# ML estimates for possibly hypothetical materials

ML-r2SCAN+rVV10 predicts that CuNi3Bi12 [P-3m1] has a shear modulus of 17.3 GPa.

ML-DFT-r2SCAN gives ErAs on β-Ga2O3(-201) an interface energy of -2.36 J/m².

ML-DFT-r2SCAN gives the (103) TiZn2Si3Rh10 surface [P4/mmm] a work function of 4.71 eV.

ML-r2SCAN with HSE06's shift predicts that a-TaLaSiOx (Ta:La:Si = 85:10:5) (remark: a learned potential made the glass; this method failed a lab check) has a predicted Tauc gap of 4.74 eV.

ML-r2SCAN+rVV10 predicts that amorphous Si46Ti42Mg12 oxide (remark: a learned potential made the glass) has a density of 2.96 g/cm³.

ML-r2SCAN+rVV10 gives a-SiGaOx (Si:Ga = 58:42) (remark: a learned potential made the glass) a Young's modulus of 66 GPa.

ML-r2SCAN+rVV10 with HSE06 band edges gives tetragonal Ba2OTe(001) deposited on tetragonal HfO2(001), fit 2 a valence offset (film less substrate) of 3.81 eV.

ML-DFT-r2SCAN predicts that Mn2ZnPd5 [Pbam] has a plasma frequency of 4.62 eV.

ML-DFT-r2SCAN gives TaNi2Ga on InP(110) an interface energy of 0.70 J/m².

ML-DFT-r2SCAN predicts that YGa3O6 [R3] (temperature: 300) has a mean lattice thermal conductivity with one isotope of each element at 300 K by the Boltzmann equation in r2SCAN of 5.0 W/(m K).

an ML model of the study of a defect (r2SCAN, against HSE06's band edges) gives Sb on Si's site in Be2Al5Si2As9 [C222] (remark: further charges may be stable) a defect's formation energy in mid-gap, under the growth that favours it of 0.89 eV.

ML-r2SCAN+rVV10 gives TiAl(101)/berlinite-structured GaPO4(01−12) (remark: this method failed a lab check) a work of separation of 1.79 J/m².